Estimated by a model fitted to DFT

compound & method & remark & interfacial work of separation [J m-2] \\
\hline
Fm-3m LiI(100) with a F-43m SiC(110) overlayer & ML-predicted r2SCAN+rVV10 & - & 0.44 \\
Fm-3m Ni(110) with a P6$_{4}$22 TaSi$_{2}$(10-11) overlayer & ML-predicted r2SCAN+rVV10 & - & 4.73 \\
Ta-terminated TaB$_{2}$(0001)–Co(0001) interface & ML-predicted r2SCAN+rVV10 & this method has passed no lab check, and failed one on pairs that react & 5.32 \\
R-3m Ca$_{2}$AsI(0001) with a Fm-3m Cu(110) overlayer & ML-predicted r2SCAN+rVV10 & this method failed a lab check: work of separation & 0.41 \\
Pm-3m NdHg(110) on Fm-3m NaCl(110) & ML-predicted r2SCAN+rVV10 & this method failed a lab check: work of separation & 0.92 \\
Pm-3m TmTl(110) with a Pnnm Ti$_{2}$Se(010) overlayer & ML-predicted r2SCAN+rVV10 & - & 2.34 \\
Pm-3n V$_{3}$Ge(111) with an Im-3m Nb(111) overlayer & ML-predicted r2SCAN+rVV10 & - & 4.42 \\
F-43m GaP(100) with a Pm-3m ZrIr$_{3}$(110) overlayer & ML-predicted r2SCAN+rVV10 & this method failed a lab check: work of separation & 3.87 \\
Pnma LaCrO3(100) deposited on Fm-3m Xe(110) & ML-predicted r2SCAN+rVV10 & - & 0.27 \\
I4/mmm WSi$_{2}$(001) with a Fm-3m Th(111) overlayer & ML-predicted r2SCAN+rVV10 & - & 3.55 \\
R-3c NaNO$_{3}$(0001) with a P6/mmm BaAg$_{5}$(0001) overlayer & ML-predicted r2SCAN+rVV10 & this method failed a lab check: work of separation & 0.67 \\
Fm-3m DyH2(111) on R-3c GaF3(0001) & ML-predicted r2SCAN+rVV10 & this method failed a lab check: work of separation & 2.13 \\
I4/mcm Nb$_{5}$Ge$_{3}$(110) with a Cmcm CaTi$_{2}$O$_{4}$(001) overlayer & ML-predicted r2SCAN+rVV10 & - & 2.56 \\
Pm-3m Ti$_{3}$AlN(110) with an Im-3m Na(110) overlayer & ML-predicted r2SCAN+rVV10 & - & 1.11 \\
Im-3m Fe(100) with a Pm-3n Nb$_{3}$Pt(110) overlayer & ML-predicted r2SCAN+rVV10 & - & 4.96 \\
Immm Nb3B4(001) on Fm-3m LaSb(100) & ML-predicted r2SCAN+rVV10 & - & 2.77 \\
I4/mcm Zr$_{2}$Ni(211) with a P-3m1 PtTe$_{2}$(0001) overlayer & ML-predicted r2SCAN+rVV10 & - & 2.22 \\
P6/mmm TiB2(10-11) on Im-3m Mo(111) & ML-predicted r2SCAN+rVV10 & - & 4 \\
C2/m As$_{2}$Te$_{3}$(100) with a Fdd2 PdF$_{4}$(100) overlayer & ML-predicted r2SCAN+rVV10 & - & 1.12 \\
RuB$_{2}$(110)–Al(001) interface & ML-predicted r2SCAN+rVV10 & this method has passed no lab check, and failed one on pairs that react & 2.94 \\
Immm RbO(011) with a P6$_{3}$/mmc Nb$_{2}$GaC(0001) overlayer & ML-predicted r2SCAN+rVV10 & this method failed a lab check: work of separation & 0.49 \\
Fm-3m BaSe(100) with a Pnnm PtGe$_{2}$(010) overlayer & ML-predicted r2SCAN+rVV10 & this method failed a lab check: work of separation & 0.59 \\
C2/m CuAl(001) on Pm-3m SrZrO3(100) & ML-predicted r2SCAN+rVV10 & this method failed a lab check: work of separation & 1.85 \\
P6$_{3}$mc Ru$_{7}$B$_{3}$(11-20) with a Pnma MoGe$_{2}$(100) overlayer & ML-predicted r2SCAN+rVV10 & - & 3.99 \\